Neural-network predictions

| crystal | space group | method | remark | result |
|---|---|---|---|---|
| GaAs(110)/AgI(110) interface | - | ML-r2SCAN+rVV10 | this method failed a lab check | work of separation 0.40 J/m^2 |
| CsLaLi2N2 | Immm | ML-r2SCAN meta-GGA | - | effective mass (holes) 1.58 m₀ |